Crystal, Symmetry, Functional, Result
Ca5La5MoNi4O20, P4, "ML-r2SCAN, quasi-harmonic to first order", mean linear thermal expansion at 300 K by r2SCAN 10.8 10⁻⁶/K
PdIrF6, P-31c, "ML-r2SCAN, quasi-harmonic to first order", mean linear thermal expansion at 300 K by r2SCAN 14.2 10⁻⁶/K
ZrSn3O8, Pmn21, "ML-r2SCAN, quasi-harmonic to first order", mean linear thermal expansion at 300 K by r2SCAN 3.3 10⁻⁶/K
Ba2MnZn2Sb2O2, I4/mmm, ML-r2SCAN, mean linear thermal expansion at 300 K 17.1 ppm/K
Y6Co2Ga, P-3m1, "ML-r2SCAN, quasi-harmonic to first order", mean linear thermal expansion at 300 K by r2SCAN 11.6 10⁻⁶/K
MgNb2O6, P42/mnm, ML-r2SCAN, mean linear thermal expansion at 300 K 7.8 ppm/K
La2Y8GaGe6, I4/m, "ML-r2SCAN, quasi-harmonic to first order", mean linear thermal expansion at 300 K by r2SCAN 10.9 10⁻⁶/K
CrSi2P4, R3m, ML-r2SCAN, mean linear thermal expansion at 300 K 7.1 ppm/K